Neural-network predictions for possibly hypothetical materials (not first-principles results):

SrRu(ScO3)2 (R-3) by ML-DFT-r2SCAN → elastic constant C12 111 GPa
Ag₅Au₆Al (Immm, orthorhombic) by ML-DFT-r2SCAN → largest intraband plasma frequency 7.83 eV
YAmV₂O₈ (I4̄m2, tetragonal) by ML-DFT-r2SCAN → volume 13.6 Å³ per atom
K2Be2Ge2O7 (Pnn2) by ML-DFT-r2SCAN → maximum thickness-mode electromechanical coupling coefficient k_t² 0.30 %
Co₂NiPtP (I4̄, tetragonal) by ML-DFT-r2SCAN → λ at the reflectance dip 478 nm
V₃Zn₅Ir₄WAu₇ (C222, orthorhombic) by ML-DFT-r2SCAN → elastic constant C12 136 GPa
OsMo2Se4 (P-1) by ML-r2SCAN shifted to the HSE06 gap → index of refraction at 589 nm 4.26
Ti₂Ir₅GaB₂ (P4/mbm, tetragonal) by ML-DFT-r2SCAN → formation energy with SOC -0.72 eV atom⁻¹
Sc₈Al (Fmmm, orthorhombic) by ML-DFT-r2SCAN (remark: probably metallic, and in good metals electrons carry most of the heat) → κ_min 0.818 W/mK
Mn3Ni10As3Au6 (P-42m) by ML-DFT-r2SCAN → ε2 at 1 eV excluding the intraband (Drude) term 33.1
VO(Rh₂O₇)(RhO₄) (P1̄, triclinic) by ML-r2SCAN+rVV10 → elastic constant C44 41.7 GPa
Ba₂Au₃Ge (R3̄m, rhombohedral) by ML-DFT-r2SCAN → resistivity–mean free path product along the worst axis 20.9 ×10⁻¹⁶ Ω m²
SrTiAl₃ (Pm3̄m, cubic) by ML-DFT-r2SCAN → dip reflectivity R_dip 44.0 %
Zr₃AlGaCu₂Mo₂Au₂ (P1, triclinic) by ML-DFT-r2SCAN → saturation magnetic polarisation Js 0.022 T
BiSO₄F (C2/m, monoclinic) by ML-DFT-r2SCAN → polaronic hole mass 6.6 mₑ
NaGa₄Cl₅ (I4/m, tetragonal) by ML-r2SCAN+rVV10 shifted to the HSE06 gap → photon energy at which the direct absorption coefficient reaches 1 μm⁻¹ 2.70 eV
Ag3Ir6Pd3Rh2 (R-3m) by ML-DFT-r2SCAN → elastic constant C13 143 GPa
ZnGa₄Ni₅AsRu₅ (I4/mmm, tetragonal) by ML-DFT-r2SCAN → universal anisotropy index A^U 0.43
ErNiSb (F4̄3m, cubic) by ML-r2SCAN+rVV10 (remark: 4f levels left out) → estimated lowest direct bandgap 1.37 eV
LaSc2Ag4Si4 (R3m) by ML-DFT-r2SCAN → elastic constant C12 69 GPa
V2CrPd15Au18 (P63/mmc) by ML-DFT-r2SCAN → Debye temperature TD 212 K
La₃IrSe₂ (Cmmm, orthorhombic) by ML-r2SCAN+rVV10 → σ_abs/V for a small spherical nanoparticle in water at λ = 400–700 nm 9.1 μm²/μm³
Y₃Au₈ (P2₁/m, monoclinic) by ML-DFT-r2SCAN → imaginary part of the dielectric constant at a wavelength of 633 nm 14.3
CuTaTe2 (P21/m) by ML-DFT-r2SCAN → spin wave (SW) bandwidth WSW 280 meV